AuCo6Ga6 [Immm] by ML-r2SCAN meta-GGA → formation energy -0.1 eV per atom
monoclinic La4SiBiTe2 [P2/m] by ML-r²SCAN+rVV10 → plasma frequency 3.0 eV